A fitted model's guesses for known or invented materials (not simulated directly):

cubic YZn3Mn4O12 (yttrium zinc manganese oxide) [Im-3] by ML-r2SCAN+U => hydrostatic bulk modulus 218 GPa
V7Ti5O18 [P1] by ML-r2SCAN+U shifted to the HSE06 gap => predicted onset above band gap 0.06 eV